| formula | symmetry | method | remark | result |
|---|---|---|---|---|
| MgSY$_{2}$ | P2/c, monoclinic | ML-DFT (r2SCAN) | - | estimated band gap 0.00 eV |
| Ca$_{2}$K$_{4}$MoO$_{12}$S$_{3}$ | R$\bar{3}$m, rhombohedral | ML-DFT (r2SCAN) | - | mean electron effective mass 5.5 m_e |
| Au$_{3}$Cu/diamond(111) stack | - | ML-DFT (r2SCAN) | - | interface energy 4.02 J/m² |
| junction between InGaAs (25% In) and InGaP (81.25% In) (substrate: GaAs(001)) | - | ML-HSE06 + spin-orbit coupling | this method failed a lab check | hole barrier from the first layer into the second 0.46 eV |